Estimates from a network trained on simulations for possibly hypothetical materials.

[ML-r2SCAN with HSE06 band edges] Au2Ga contact to AlN (000-1) (remark: this method failed a lab check): n-type Schottky barrier = 3.0 eV
[ML-r2SCAN with HSE06 band edges] AuCu on AlP(001) (remark: this method failed a lab check): n-type Schottky barrier = 0.9 eV
[ML-r2SCAN with HSE06 band edges] AuCu3 contact to Si (100) (remark: this method failed a lab check): n-type Schottky barrier = 0.6 eV
[ML-r2SCAN with HSE06 band edges] TaB on InP(110) (remark: this method failed a lab check): n-type Schottky barrier = 0.3 eV
[ML-r2SCAN with HSE06 band edges] ScAs contact to Si (100), with interfacial W (remark: this method failed a lab check): n-type Schottky barrier = 0.3 eV
[ML-r2SCAN with HSE06 band edges] Hf5Si3 contact to BAs (001) (remark: this method failed a lab check): n-type Schottky barrier = 1.1 eV
[ML-r2SCAN with HSE06 band edges] V3B2 contact to GaP (100) (remark: this method failed a lab check): n-type Schottky barrier = 1.1 eV
[ML-r2SCAN with HSE06 band edges] CoGa on Ge(111) (remark: this method failed a lab check): n-type Schottky barrier = 0.6 eV
[ML-r2SCAN with HSE06 band edges] Ni3Ge contact to 6H-SiC (0001) (remark: this method failed a lab check): n-type Schottky barrier = 1.2 eV
[ML-r2SCAN with HSE06 band edges] Ti3Pd5 on InAlP2(001) (remark: this method failed a lab check): n-type Schottky barrier = 1.0 eV
[ML-r2SCAN with HSE06 band edges] TiPt8 contact to InGaAs2 (001) (remark: this method failed a lab check): n-type Schottky barrier = 0.0 eV
[ML-r2SCAN with HSE06 band edges] Nb5Te4 contact to ZnS (001) (remark: this method failed a lab check): n-type Schottky barrier = 1.4 eV
[ML-r2SCAN with HSE06 band edges] VH2 on AlN(000-1) (remark: this method failed a lab check): n-type Schottky barrier = 2.7 eV
[ML-r2SCAN with HSE06 band edges] NbPtSi contact to BP (110) (remark: this method failed a lab check): n-type Schottky barrier = 1.4 eV
[ML-r2SCAN with HSE06 band edges] SnP3 contact to ZnO (000-1) (remark: this method failed a lab check): n-type Schottky barrier = 0.1 eV
[ML-r2SCAN with HSE06 band edges] LaRh2 on Ge(111) (remark: this method failed a lab check): n-type Schottky barrier = 0.5 eV
[ML-r2SCAN with HSE06 band edges] Ti3AlC2 on AlSb(110) (remark: this method failed a lab check): n-type Schottky barrier = 0.8 eV
[ML-r2SCAN with HSE06 band edges] Nb3Au2 contact to AlN (0001) (remark: this method failed a lab check): n-type Schottky barrier = 2.5 eV
[ML-r2SCAN with HSE06 band edges] CoSi on c-BN(001) (remark: this method failed a lab check): n-type Schottky barrier = 3.1 eV
[ML-r2SCAN with HSE06 band edges] PtIn2 contact to AlGaN2 (000-1) (remark: this method failed a lab check): n-type Schottky barrier = 2.9 eV
[ML-r2SCAN with HSE06 band edges] MgGa2 contact to GaN (0001) (remark: this method failed a lab check): n-type Schottky barrier = 1.2 eV
[ML-r2SCAN with HSE06 band edges] Ni5Ga3 contact to SiGe (100) (remark: this method failed a lab check): n-type Schottky barrier = 0.7 eV
[ML-r2SCAN with HSE06 band edges] RhGe contact to GaN (000-1) (remark: this method failed a lab check): n-type Schottky barrier = 1.1 eV
[ML-r2SCAN with HSE06 band edges] PdCoO2 contact to AlSb (110) (remark: this method failed a lab check): n-type Schottky barrier = 1.1 eV